# Output of a DFT surrogate for known or invented materials (not simulated directly)

[ML-r²SCAN with HSE06 band edges] RhGa/6H-SiC(000-1) interface (remark: this method failed a lab check): n-type Schottky barrier height = 1.25 eV
[ML-r²SCAN with HSE06 band edges] NiSi2/β-Ga2O3(100) interface (remark: this method failed a lab check): n-type Schottky barrier height = 0.45 eV
[ML-r²SCAN with HSE06 band edges] CaPb3 on In2AsP(001) (remark: this method failed a lab check): n-type Schottky barrier height = -0.32 eV
[ML-r²SCAN with HSE06 band edges] YB12/SiGe(001) interface (remark: this method failed a lab check): n-type Schottky barrier height = 0.59 eV
[ML-r²SCAN with HSE06 band edges] Ti3Au/β-Ga2O3(-201) interface (remark: this method failed a lab check): n-type Schottky barrier height = -0.32 eV
[ML-r²SCAN with HSE06 band edges] Sc5Si3/Si(110) interface (remark: this method failed a lab check): n-type Schottky barrier height = 0.26 eV
[ML-r²SCAN with HSE06 band edges] AuPb3/4H-SiC(000-1) interface (remark: this method failed a lab check): n-type Schottky barrier height = 2.10 eV
[ML-r²SCAN with HSE06 band edges] AuAl2/GaN(0001) interface (remark: this method failed a lab check): n-type Schottky barrier height = 0.50 eV
[ML-r²SCAN with HSE06 band edges] Pd3Sn/N-terminated diamond(001) interface (remark: this method failed a lab check): n-type Schottky barrier height = 3.31 eV
[ML-r²SCAN with HSE06 band edges] V3B2/AlGaN2(000-1) interface (remark: this method failed a lab check): n-type Schottky barrier height = 1.60 eV
[ML-r²SCAN with HSE06 band edges] ZrCu5/Si(111) interface, with segregated P (remark: this method failed a lab check): n-type Schottky barrier height = 0.31 eV
[ML-r²SCAN with HSE06 band edges] VGe2 on SiGe(110) (remark: this method failed a lab check): n-type Schottky barrier height = 0.72 eV
[ML-r²SCAN with HSE06 band edges] RuZn3/4H-SiC(0001) interface (remark: this method failed a lab check): n-type Schottky barrier height = 1.51 eV
[ML-r²SCAN with HSE06 band edges] Nb6C5 on ZnO(0001) (remark: this method failed a lab check): n-type Schottky barrier height = -0.27 eV
[ML-r²SCAN with HSE06 band edges] Nb3Ir on SiGe(001) (remark: this method failed a lab check): n-type Schottky barrier height = 0.57 eV
[ML-r²SCAN with HSE06 band edges] NbCrN/AlSb(110) interface (remark: this method failed a lab check): n-type Schottky barrier height = 0.91 eV